Machine-learning estimates, not calculations

When $\mathrm{Al_{C}}$-$\mathrm{Co_{i}}$ in C (Fd$\bar{3}$m) is calculated with ML-estimated HSE06, the pairing energy (positive means attraction) for $\mathrm{Al_{C}}^{0}$ + $\mathrm{Co_{i}}^{+1}$ ⇌ ($\mathrm{Al_{C}}$-$\mathrm{Co_{i}}$)$^{+1}$ is 1.07 eV.
When Be-vacancy-assisted migration of Be-site As in wurtzite BeO (charge state +1) is calculated with ML-estimated HSE06, the migration barrier is 2.67 eV.